Estimated by a model fitted to DFT

Crystal; Space group; Case; Method; Result
α-Al2O3; -; substitutional C on the O sublattice paired with In replacing an Al atom; estimated HSE06; neutral complex dissociation energy 0.4 eV
4H-SiC; -; N_C-Li_i pair; ML-estimated HSE06; binding energy of the complex formed via N_C(+1) + Li_i(-1) → N_C–Li_i(0) 1.18 eV
β-Ga2O3; -; As_O-Na_i complex; surrogate HSE06; neutral binding energy 2.13 eV
wurtzite AlN; -; Ag substituting for Al paired with an Al vacancy; estimated HSE06; binding energy associated with Ag_Al(-2) + v_Al(-1) → Ag_Al–v_Al(-3) -0.35 eV
wurtzite GaN; P63mc; Zn_Ga-K_i complex; ML-predicted HSE06; association energy for Zn_Ga(-1) + K_i(+1) → Zn_Ga–K_i(0) 0.72 eV
silicon; -; complex of substitutional Pd on the Si sublattice and a C interstitial; estimated HSE06; binding energy (positive if they attract) (Fermi level at the valence band's top) 1.04 eV
HfZrO4; Pc; Y_Hf-V_Zr complex, an ordered alloy; ML-HSE06; reaction energy gain for Y_Hf(-1) + v_Zr(-4) → Y_Hf–v_Zr(-5) -0.41 eV
tetragonal SrTiO3; -; beryllium on the titanium site beside an As_O substitution; surrogate HSE06; complex binding energy, As_O(0) + Be_Ti(-2) → As_O–Be_Ti(-2) 0.73 eV
monoclinic HfO2; -; Br_O-W_Hf pair; ML-predicted HSE06; binding energy (positive if they attract) (Br_O(+1) + W_Hf(+2) → Br_O–W_Hf(+3)) -0.22 eV
rutile GeO2; -; extra, interstitial Mn atom beside Zn in place of one Ge atom; ML-HSE06; complex binding energy for total charge +2 3.34 eV
α-Ge; -; S substituting for Ge directly beside an extra C atom between lattice sites; surrogate HSE06; binding energy in the neutral charge state 2.15 eV
bixbyite In2O3; -; nearest-neighbour configuration of a single Zr atom replacing In and N at an interstitial site; ML-estimated HSE06; binding energy (attraction positive) for Zr_In(+1) + N_i(0) → Zr_In–N_i(+1) 0.41 eV